These calculated values have been blurred a little, so none is exact.

Applied to cubic CdS(110)/cubic HfO₂(110), approximate r2SCAN+rVV10 gives the work of separation as about 0.95 J/m².
Approximate r2SCAN+rVV10 predicts the work of separation for hexagonal TaSi₂(101̄1)/orthorhombic SrSi₆N₈(010) (remark: this method failed a lab check: work of separation) to be 1.81 J/m².
In this work, the work of separation for Bi(0001)/Sn-terminated 211 MAX-structured Zr₂SnC(0001) at the approximate r2SCAN+rVV10 level is about 1.11 J/m².
Applied to Cd(0001)/orthorhombic perovskite-structured LaScO₃(001) (remark: this method failed a lab check: a work of adhesion's change between two substrates), approximate r2SCAN+rVV10 gives the work of separation as about 0.5 J/m².
In this work, the work of separation for β-BaO₂H₂(001)/orthorhombic YF₃(101) at the approximate r2SCAN+rVV10 level is 0.64 J/m².
The approximate r2SCAN+rVV10 number for the work of separation of P-3m1 Sb2Te(0001) on Pnma Sr3GeO(010) (remark: this method failed a lab check: work of separation) is 0.5 J/m².
Within approximate r2SCAN+rVV10, the work of separation for Ta(110)/SiC(101̄0) (4H type) (remark: this method failed its lab check) comes to 3.72 J/m².
